Estimates for ideal, clean interfaces

According to ML-predicted r2SCAN+rVV10, tetragonal Mo₃B₂(201)/tetragonal TiAlN₂(001) [rock salt (100)] has a work per unit area to separate the interface into two free surfaces of 2.9 J/m^2.
According to ML-predicted r2SCAN+rVV10, rhombohedral HgIn(01-12)/rhombohedral Cs₂O(0001) (remark: this method failed a lab check: work of separation) has a work per unit area to separate the interface into two free surfaces of 0.5 J/m^2.